These calculated values have been blurred a little, so none is exact

Task: estimate the approximate HSE06 result for F on O's site next to S on O's site in alpha-quartz SiO2 in P3221.
Answer: binding energy (positive = bound) for F_O^{1-} + S_O^{0} -> (F_O-S_O)^{1-} 0.37 eV

Q: What does approximate HSE06 give for N at the O position neighboring the Y vacancy in bixbyite Y2O3?
A: The binding energy (positive = bound) for N_O^{0} + V_Y^{3-} -> (N_O-V_Y)^{3-} is 0.27 eV.

Task: estimate the approximate HSE06 result for C at the As position neighboring C at the As position in B3 AlAs.
Answer: binding energy (positive = bound) for Fermi energy at mid-gap -0.47 eV

Q: What does approximate HSE06 give for N at the Se position in 2H-WSe2?
A: The ε(0/1−) − Ev is 0.16 eV.

Q: What does approximate HSE06 give for Mg on B's site next to Mg on B's site in BN in F-43m?
A: The Ec − ε(1−/2−) is 3.89 eV.

Q: What does approximate HSE06 give for V_Sn-mediated W_Sn diffusion in rutile SnO2 in P4_2/mnm (-2 charge state)?
A: The ΔEm ([0 0 1] direction) is 3.84 eV.

Task: estimate the approximate r²SCAN result for interstitial Ge diffusion in zinc-blende BAs in F-43m (neutral).
Answer: E_mig for 3D diffusion 2.16 eV

Q: What does approximate HSE06 give for Al at the Ga position neighboring F at the N position in alpha-GaN?
A: The binding energy (positive = bound) for Fermi energy at the valence band edge is 0.16 eV.

Q: What does approximate r²SCAN give for interstitial F diffusion in rock-salt TaC in Fm-3m?
A: The E_mig for 3D diffusion is 1.16 eV.

Q: What does approximate r²SCAN give for interstitial Na diffusion in ordered crystalline InGaZnO4 in P2/m (+1 charge state)?
A: The ΔEm ([0 1 0] direction) is 1.02 eV.

Task: estimate the approximate HSE06 result for a substitutional Sn atom neighboring a native C interstitial in cubic diamond (C) (remark: Sn_C–C_i(-1) may not be converged; Sn_C–C_i(-2) may not be converged).
Answer: Ec − ε(1−/2−) 0.5 eV

Task: estimate the approximate HSE06 result for Al at the Ga position neighboring N at the O position in beta-Ga2O3 in C2/m.
Answer: binding energy (positive = bound) for Al_Ga^{0} + N_O^{1-} -> (Al_Ga-N_O)^{1-} -0.15 eV